Approximate values from a learned model (not calculations):

Crystal & Space group & Theory & E_form [eV per atom] \\
\hline
LaMg2Cu2Ge2 & R-3m, #166 & ML-DFT-PBEsol & -0.4 \\
Ti4Mn3Ge2C5 & R-3m, #166 & ML-DFT-r2SCAN & -0.6 \\